## amorphous Hf0.79Al0.21O0.81N0.72
ML-r2SCAN with HSE06's shift results
remark: a learned potential made the glass; this method failed a lab check
predicted Tauc gap: 3.42 eV

## amorphous B2O3-TeO2-CaO (molar ratio 41.8:35.5:22.7)
ML-r2SCAN with HSE06's shift results
remark: a learned potential made the glass; this method failed a lab check
predicted Tauc gap: 4.22 eV